Estimated by a model fitted to DFT

HfO2 [Pca21], F in place of one O atom paired with Te at an O site by ML-predicted HSE06 => binding energy for E_F pinned at the conduction band's bottom 1.08 eV